Estimated by a model fitted to DFT

ML-estimated r2SCAN+rVV10 gives cubic TbMg(110) on cubic HfRu(110) a work of separation of 3 J/m².
ML-estimated r2SCAN+rVV10 predicts that Tl(0001) on top of ReB$_2$(10$\bar{1}$0) (remark: this method has passed no lab check, and failed one on pairs that react) has a work of separation of 2.1 J/m².
ML-estimated r2SCAN+rVV10 predicts that cubic Pd$_3$Sn(110) on hexagonal Ti$_3$AlC$_2$(0001) has a work of separation of 4.3 J/m².
ML-estimated r2SCAN+rVV10 predicts that P312 SrGeTeO6(0001) on C2/c ZnSiO3(100) has a work of separation of 1.8 J/m².